Within ML-r²SCAN+rVV10, the (01-12) face of rhombohedral PaCe3Rb4S8 in #166 is found to have a work function Φ of 2.04 eV.

Within ML-r²SCAN+rVV10 with HSE06 band edges, the Fe(110)/BeAl2O4(101) interface is found to have an electron injection barrier of 4.28 eV.

Within ML-r²SCAN+rVV10 with HSE06 band edges, 1L-PtS2 supported on Ti(10-10) (remark: this method failed a lab check) is found to have an electron injection barrier of 2.02 eV.

Within ML-r²SCAN with HSE06's shift, a-Si0.52Bi0.48O1.76 (remark: a learned potential made the glass; this method failed a lab check) is found to have an estimated Tauc-plot optical bandgap of 4.12 eV.

triclinic Al12OsH12 in #2 was studied in ML-r²SCAN+rVV10, where its hole effective mass equals 1.30 m_0.

monolayer Bi2Se3 on TiTe2 was studied in ML-r²SCAN+rVV10, where its W_ad (unrelaxed) equals 0.25 J/m².

the interface of Sr0.5Pb0.5Zr0.5Sn0.5O3 with PbSn0.5Ti0.5O3, pseudomorphic on PbSnO3(001) was studied in an ML model of a dielectric-dependent hybrid + spin-orbit coupling (remark: this method failed a lab check), where its E_c(PbSn0.5Ti0.5O3) - E_c(Sr0.5Pb0.5Zr0.5Sn0.5O3) equals -1.06 eV.

Within ML-r²SCAN+rVV10, CaAgSeI in R-3m is found to have an enthalpy of formation of -1.31 eV per atom.

an amorphous SiO2/HfO2 gate stack with 75% Cs–25% Al oxide dipole layer was studied in ML-r2SCAN meta-GGA (remark: a learned potential made the glass; this method failed a lab check; the HfO2 is largely crystalline), where its change in threshold voltage equals -1.750 V.

cubic AlIrFeTi in #216 (300 K) was studied in ML-r2SCAN meta-GGA, where its monoisotopic lattice thermal conductivity equals 33 W/mK.

Within ML-r²SCAN+U, triclinic NbZr11O24 in #1 is found to have a hole effective mass of 19.5 m_0.

Within ML-HSE06 hybrid DFT, monoclinic RuNaBa2Se3O3 in #10 is found to have an estimated band gap E_g of 0.77 eV.